Estimates, from a fitted model

ML-estimated bulk modulus [GPa]:
AlSi2HS6 20.3
YNCl 60
LiMn6 91
NiAg<sub>2</sub>SeO<sub>5</sub> 75
rhombohedral La<sub>0.9</sub>Lu<sub>0.1</sub> (No. 166) 29.2
P63/mmc CuP 95
V<sub>0.82</sub>Mo<sub>0.18</sub>O<sub>2</sub> 153
MnCGa 137
Ag<sub>0.92</sub>Li<sub>0.08</sub>Cl 38.9
Ce<sub>0.02</sub>CrAg<sub>1.98</sub> 95
Na<sub>5</sub>La<sub>3</sub>Cl<sub>2</sub>O<sub>12</sub> 58
Bi2S5Sn 37.0
EuNi4Sb12 81
cubic Ta<sub>3</sub>Sb<sub>7</sub> (No. 229) 109
ZnI<sub>1.88</sub>As<sub>0.12</sub>O<sub>6</sub> 26.3
MgGeOsO5 140